Rough figures, taken from calculations and perturbed at random

approximate HSE06 gives the Cl_Te-Ga_Cd pair in zinc-blende CdTe (space group F-43m) a charge-conserving binding energy for Cl_Te(+1) + Ga_Cd(+1) + 2 e⁻ → Cl_Te–Ga_Cd(0) of 0.6 eV.
approximate HSE06 gives Ge atom at an interstitial site [+4] in LaAlO3 (rhombohedral) a kinetic barrier to long-range diffusion (along [1 2 -1]) of 1.58 eV.
approximate HSE06 predicts that the 1NN complex of Li at a site normally held by Al with Ca at a site normally held by Al in wurtzite AlN (remark: the host may rearrange around Ca_Al–Li_Al(+1)) has a transition level for +1/0 relative to the VBM of 0.68 eV.
approximate HSE06 gives the nearest-neighbour pair of one N atom in place of a host O atom and the O monovacancy in monoclinic ZrO2 a thermodynamic +1/0 level above the valence band of 4.08 eV.
approximate r2SCAN predicts that the +1 state of vacancy-mediated B_C (V_C partner) in 4H-SiC has a migration barrier (within the (0 0 1) plane) of 5.26 eV.
approximate HSE06 predicts that the S-on-Si substitution immediately neighbouring the Au_Si substitutional defect in diamond cubic Si (space group Fd-3m) has a complex binding energy for total charge 0 of 2.17 eV.
approximate HSE06 gives an Al atom occupying a Si site next to La substituting for Hf in zircon-type HfSiO4 (remark: Al_Si–La_Hf can rearrange into a lower defect) a +1/0 ionization level above the VBM of 0.14 eV.
approximate HSE06 predicts that F on O's site next to a vacancy of Zr in Hf0.5Zr0.5O2 in hafnia's polar orthorhombic form, with Hf and Zr in alternate (001) planes (remark: F_O–v_Zr(+1) can rearrange into a lower defect; the host may rearrange around F_O–v_Zr(+1); F_O–v_Zr can rearrange into a lower defect; v_Zr(0) can rearrange into a lower defect; the host may rearrange around v_Zr(0); v_Zr can rearrange into a lower defect) has a binding energy (positive if they attract) (F_O(+1) + v_Zr(0) → F_O–v_Zr(+1)) of 0.5 eV.
approximate r2SCAN gives Al atom at an interstitial site in the +3 charge state in β-Si3N4 a kinetic barrier to long-range diffusion (along [0 0 1]) of 0.1 eV.
approximate HSE06 predicts that the Al_Ge-Al_Ge complex in rutile GeO2 has a binding energy (positive if they attract) (Al_Ge(-1) + Al_Ge(0) → Al_Ge–Al_Ge(-1)) of 0.13 eV.
approximate HSE06 predicts that interstitial O beside Nb substituting for Hf in monoclinic HfO2 has a binding energy, neutral complex from neutral partners of 1.34 eV.
approximate HSE06 gives the C_O-Cl_O complex in beta-Ga2O3 (remark: C_O–Cl_O(+5) may not be converged; the host may rearrange around C_O–Cl_O(+5); C_O(+5) may not be converged) a Fermi-level-dependent binding energy at the host's own trapped hole's level of -1.44 eV.
approximate r2SCAN predicts that vacancy-mediated Sc_Sn (V_Sn partner) with charge -5 in SnO2 (rutile) (remark: r2SCAN's barrier changed by -0.33 eV from the smaller supercell to the larger, so it may not be converged in the cell's size; The guest and the vacancy have formal charges of one sign, so they may repel, and be kept together only by the definition) has a diffusion barrier (in all three dimensions) of 2.49 eV.
approximate r2SCAN gives diffusing C interstitials, q = 0 in SiO2 (space group P3221) (α-quartz) (remark: The r2SCAN search in 72 sites also met a path whose top is at only about 2.5 eV; The lowest form's or the saddle's largest moves, in the smaller cell and then in HSE06, add up to over 0.8 Å, so HSE06's value is less sure) a rate-limiting migration barrier (in all three dimensions) of 3.31 eV.
approximate HSE06 gives diffusing Br interstitials, q = -1 in ZrSiO4 (zircon-type) (remark: In r2SCAN a form with the displaced host atom further from the guest, or the host further rearranged, lies up to 1.1 eV below the lowest compact form) a migration barrier (along [0 0 1]) of 0.49 eV.
approximate HSE06 gives the V_Cu defect and the V_Cu defect side by side in Cu2O (space group Pn-3m) (remark: the host may rearrange around v_Cu–v_Cu(-1); the host may rearrange around v_Cu(0)) a binding energy of the -1 complex of -0.19 eV.